Q: What does ML-r²SCAN give for Sm6CrO12 [No. 148] (remark: 4f levels left out)?
A: The estimated band gap is 0.83 eV.